| Formula | Symmetry | Case | Method | Remark | Result |
|---|---|---|---|---|---|
| BN | P6₃/mmc | carbon substitutional on nitrogen (CN) | ML-r2SCAN meta-GGA | further charges may be stable | (0/-) thermodynamic transition level above the valence band edge 2.34 eV |
| ordered AlSb₀.₂₅As₀.₇₅(210) slab | P4̄3m | from the bulk band edges | ML-r²SCAN+rVV10 | - | IP 5.35 eV |
| C₂H₆O₆As₂Pu | Pmma | - | ML-r²SCAN+rVV10 | - | hole mass 4.8 m₀ |
| KYO₂ | R3̄m | - | ML-r2SCAN meta-GGA | - | static dielectric constant ε0 13.2 |
| ordered Li₀.₅K₀.₅TaTeO₆(0001) slab | P312 | - | ML-r2SCAN meta-GGA | - | IP 6.25 eV |
| a-Ta–Ti–Si (36 at.% Ta, 28 at.% Ti and 36 at.% Si) | - | - | ML-r2SCAN meta-GGA | a learned potential made the glass; the modulus is about 15% above a fully relaxed glass's | Young's modulus (Y) 180 GPa |
| CrRh2Zn | P4/mmm | (001) surface | an ML model of the study of adsorption in HSE06+D4 (starting from r²SCAN's structures) | - | ΔE_ads(H₂O) at the HSE06-D4 level -0.51 eV |
| U4NiCr | P6/mmm | - | ML-DFT-LDA | - | G 83 GPa |
| Mg₃ZrS₄ | P6₃/mmc | - | ML-r2SCAN meta-GGA | - | ε_elec from r2SCAN 8.7 |
| Li₂ZnBr₄ | I4̄2m | - | ML-r²SCAN+rVV10 | - | hole mass 2.22 m₀ |
| BaInAlSe4 | I222 | (100) surface | ML-r2SCAN meta-GGA | - | IP 6.21 eV |
| Hg2CaO3 | Imm2 | Hg on Ca's site, in the growth that favours it most | ML-r²SCAN with HSE06 band edges | further charges may be stable | ΔHf (EF = E_VBM + Eg/2) 0.05 eV |
| amorphous SiO2/HfO2 with an oxide layer of 75% V and 25% Al | - | - | ML-r2SCAN meta-GGA | a learned potential made the glass; this method failed a lab check; the HfO2 is largely crystalline | change in threshold voltage -0.069 V |
| Ru₂TiSn | P6₃/mmc | - | ML-r²SCAN+rVV10 | - | G 46.0 GPa |
| Zn(0001) bonded to thortveitite-type Y₂Si₂O₇(110) | - | - | ML-r²SCAN+rVV10 with HSE06 band edges | - | Schottky barrier height for electrons 2.40 eV |
| ordered HfSi₀.₅Ge₀.₅O₄ | Pmc2₁ | - | ML-r²SCAN, quasi-harmonic to first order | - | direction-averaged linear expansion coefficient αL(300 K) computed with the r2SCAN functional 4.2 10⁻⁶/K |